Estimates for ideal, clean interfaces

We ran surrogate r²SCAN+rVV10 on the interface between Os(0001) and orthorhombic perovskite-type CaZrO$_{3}$(001) (remark: this method failed a lab check: a work of adhesion's change between two substrates) and found that its reversible work per unit area to separate the interface into two free surfaces is 1.66 J/m^2.